Estimates for ideal, clean interfaces

Within estimated r2SCAN+rVV10, cubic CoAl(111)/cubic CaF₂(111) (remark: this method failed a lab check: work of separation) is found to have a work of separation W_sep of 1.2 J/m2.
tetragonal ThOS(001)/cubic NaF(100) was studied in estimated r2SCAN+rVV10, where its work of separation W_sep equals 0.3 J/m2.
monoclinic BiVO₄(010)/rhombohedral BaSnF₆(101̄0) was studied in estimated r2SCAN+rVV10, where its work of separation W_sep equals 0.5 J/m2.
Within estimated r2SCAN+rVV10, cubic Rh(100)/cubic ErSb(100) is found to have a work of separation W_sep of 3.2 J/m2.
Within estimated r2SCAN+rVV10, hexagonal AlTi₄N₃(0001)/hexagonal FeSn(101̄0) is found to have a work of separation W_sep of 3.5 J/m2.
Within estimated r2SCAN+rVV10, Pd(111) deposited on BaSO₄(100) (remark: this method failed a lab check: a work of adhesion's change between two substrates) is found to have a work of separation W_sep of 0.6 J/m2.
Within estimated r2SCAN+rVV10, P63/mmc Co(0001) on P6/mmm SrAg5(10-10) is found to have a work of separation W_sep of 2.2 J/m2.
cubic Cu(111)/orthorhombic Ni₂Si(101) was studied in estimated r2SCAN+rVV10, where its work of separation W_sep equals 3.5 J/m2.
Within estimated r2SCAN+rVV10, hexagonal WC(101̄0)/orthorhombic Ni₂Si(100) is found to have a work of separation W_sep of 4.2 J/m2.
Within estimated r2SCAN+rVV10, hexagonal ZrTe(101̄1)/rhombohedral IrF₃(101̄4) (remark: this method failed a lab check: work of separation) is found to have a work of separation W_sep of 4.7 J/m2.
orthorhombic Ag₅SbS₄(010)/trigonal Ag₂BaS₂(0001) was studied in estimated r2SCAN+rVV10, where its work of separation W_sep equals 0.5 J/m2.
cubic LaRh₂(111)/tetragonal V₅Si₃(110) was studied in estimated r2SCAN+rVV10, where its work of separation W_sep equals 3.2 J/m2.
P6/mmm YB2(11-20) on F-43m Li2AgSb(110) was studied in estimated r2SCAN+rVV10 (remark: this method failed a lab check: work of separation), where its work of separation W_sep equals 1.6 J/m2.
Within estimated r2SCAN+rVV10, P42/mnm ZnF2(100) on Pnma SnSe(100) is found to have a work of separation W_sep of 0.3 J/m2.
Within estimated r2SCAN+rVV10, tetragonal TiGa₃(112)/cubic KBr(100) (remark: this method failed a lab check: work of separation) is found to have a work of separation W_sep of 0.3 J/m2.
Within estimated r2SCAN+rVV10, cubic TiRe(100)/orthorhombic Sr₂Si(001) (remark: this method failed a lab check: work of separation) is found to have a work of separation W_sep of 2.7 J/m2.
Within estimated r2SCAN+rVV10, hexagonal YbSi₂(112̄0)/rhombohedral Ba₂NF(011̄2) (remark: this method failed a lab check: work of separation) is found to have a work of separation W_sep of 0.6 J/m2.
hexagonal ScB₂(0001)/orthorhombic VB(111) was studied in estimated r2SCAN+rVV10, where its work of separation W_sep equals 5.9 J/m2.
cubic Mo₃Ga(100)/tetragonal NbP(001) was studied in estimated r2SCAN+rVV10, where its work of separation W_sep equals 5.2 J/m2.
Within estimated r2SCAN+rVV10, P4/mmm CuAu(001) on R-3m CuFeO2(01-12) (remark: this method failed a lab check: work of separation) is found to have a work of separation W_sep of 1.7 J/m2.
orthorhombic PtSi(100)/trigonal Mg₃Nb₆O₁₁(0001) was studied in estimated r2SCAN+rVV10 (remark: this method failed a lab check: work of separation), where its work of separation W_sep equals 1.8 J/m2.
P63/mmc Ti3SiC2(0001) on Fm-3m KI(100) was studied in estimated r2SCAN+rVV10 (remark: this method failed a lab check: work of separation), where its work of separation W_sep equals 0.6 J/m2.
P6/mmm BaAg5(11-21) on Pnma Ni2Ge(100) was studied in estimated r2SCAN+rVV10, where its work of separation W_sep equals 2 J/m2.
tetragonal PbClF(001)/hexagonal InGaO₃(112̄0) was studied in estimated r2SCAN+rVV10, where its work of separation W_sep equals 0.9 J/m2.
Within estimated r2SCAN+rVV10, tetragonal NaMgAs(001)/tetragonal PdS(101) is found to have a work of separation W_sep of 1 J/m2.
hexagonal Ni₃N(101̄1)/monoclinic Pt₃Si(110) was studied in estimated r2SCAN+rVV10, where its work of separation W_sep equals 4 J/m2.
cubic Nb₃Sn(100)/tetragonal ZnGa₂S₄(100) was studied in estimated r2SCAN+rVV10 (remark: this method failed a lab check: work of separation), where its work of separation W_sep equals 2 J/m2.
Within estimated r2SCAN+rVV10, rhombohedral RbLuO₂(101̄4)/rhombohedral Th₃N₄(0001) is found to have a work of separation W_sep of 1 J/m2.
cubic TbHg(110)/cubic PtSn₂(110) was studied in estimated r2SCAN+rVV10, where its work of separation W_sep equals 1.9 J/m2.
Pt(111) on WSi2(110) (molybdenum disilicide structure) was studied in estimated r2SCAN+rVV10 (remark: this method has passed no lab check, and failed one on pairs that react), where its work of separation W_sep equals 4.3 J/m2.
Pd(001) deposited on TaN-terminated Ta₂N(101̄1) was studied in estimated r2SCAN+rVV10 (remark: this method has passed no lab check, and failed one on pairs that react), where its work of separation W_sep equals 3.8 J/m2.
Within estimated r2SCAN+rVV10, rhombohedral NaYS₂(0001)/hexagonal CdS(0001)B is found to have a work of separation W_sep of 1 J/m2.